{"compound": "RhMg3La", "space_group": "C2", "method": "ML-r²SCAN", "elastic stiffness C12 [GPa]": 36}